Learned estimates of DFT results for materials that may not exist (not first-principles results)

compound & space group & system & method & remark & result \\
\hline
(3 1 0)-oriented HgGaAs$_3$ surface & Pnn2, orthorhombic & - & ML-DFT (r2SCAN) & - & surface energy 0.41 J/m² \\
BaMg$_3$TiN$_4$ & Cm, monoclinic & Al incorporated on the Mg sublattice (AlMg) & ML-r²SCAN with HSE06 band edges & further charges may be stable & transition level above valence band (+1/0) 3.04 eV \\
Li$_2$CdH$_4$ & P2$_1$/c, monoclinic & - & ML-DFT (r2SCAN) & - & bulk modulus 27.1 GPa \\
(1 0 0)-oriented Sn$_2$GeCl$_6$F$_3$ surface & C2/c, monoclinic & from the bulk band edges & ML-r²SCAN+U & - & ionization potential 7.34 eV \\
ZnO(11$\bar{2}$0) [P6$_3$mc]/ZnO(0001)A [P6$_3$mc] interface & - & - & ML-r²SCAN+rVV10 & this method failed a lab check & work of separation 2.71 J/m² \\
Rb$_5$Ti$_3$As$_3$P$_2$Br$_5$ & Amm2, orthorhombic & - & ML-r²SCAN+rVV10 & - & plasma frequency 1.33 eV \\
interface of Pb$_{0.5}$Ca$_{0.5}$SnO$_3$ with LaY$_{0.75}$Sc$_{0.25}$O$_3$ on a (001) LaInO$_3$ substrate & - & - & an ML model of a dielectric-dependent hybrid+SOC & this method failed a lab check & electron barrier from the first layer into the second 3.02 eV \\
Pd5B2 on AlN(0001) & - & - & ML-r²SCAN with HSE06 band edges & this method failed a lab check & electron barrier 2.86 eV \\
a-SiO$_2$/a-HfO$_2$ (oxide layer: 75% Ac + 25% Lu) & - & - & ML-DFT (r2SCAN) & a learned potential made the glass; this method failed a lab check; the HfO2 is largely crystalline & threshold shift -0.511 V \\
CuAl on Ga2AsP(001) & - & - & ML-r²SCAN with HSE06 band edges & this method failed a lab check & electron barrier 1.04 eV \\
1L-PbI$_2$/Pd(100) & - & - & ML-r²SCAN+rVV10 with HSE06 band edges & this method failed a lab check & electron barrier 1.00 eV \\
LaAgZnF$_6$ & P4$_2$nm, tetragonal & - & ML-DFT (r2SCAN) & - & predicted band gap 3.12 eV \\
Co$_3$O$_2$F$_4$ & P2$_1$/c, monoclinic & - & ML-r²SCAN+U & - & predicted band gap 1.03 eV \\
glassy 75SiO$_2$–10.6K$_2$O–9.4P$_2$O$_5$–5Na$_2$O (mol%) & - & - & ML-r²SCAN with HSE06's shift & a learned potential made the glass; this method failed a lab check & predicted Tauc gap 6.71 eV \\
HoOI & P4/nmm, tetragonal & - & ML-r²SCAN+rVV10 & - & bulk modulus 38.7 GPa \\
SmSnGe$_6$P$_8$Se & P$\bar{1}$, triclinic & - & ML-r²SCAN+rVV10 & - & hole mass 0.92 m_e \\
glassy 52.4CaO–42.9SiO$_2$–4.7La$_2$O$_3$ (mol%) & - & - & ML-DFT (r2SCAN) & a learned potential made the glass & static dielectric constant 10.8 \\
Sr$_{23}$HgSi$_8$O$_{40}$ & Pmm2, orthorhombic & - & ML-DFT (r2SCAN) & - & electronic permittivity 3.20 \\
Y3Rh4Sn4 & Immm & - & ML-DFT (r2SCAN) & - & plasma frequency 3.22 eV \\
glassy As$_{27}$Si$_8$Se$_{33}$Te$_{32}$ & - & - & an ML model of a learned potential & - & density 4.54 g/cm³ \\
(2 0 $\bar{1}$)-oriented tin(II) tungstate surface & P2$_1$/m, monoclinic & - & ML-DFT (r2SCAN) & - & ionization potential 6.24 eV \\
P6/mmm YSi2(10-10) on Fm-3m TaN(100), fit 2 & - & - & ML-r²SCAN+rVV10 & this method failed a lab check & work of separation 1.81 J/m² \\
KAlO2 & Fd-3m & - & ML-DFT (r2SCAN) & - & electronic permittivity by r2SCAN 2.51 \\
LiB2C5N & Amm2 & - & ML-r²SCAN+rVV10 & - & formation energy -0.41 eV per atom \\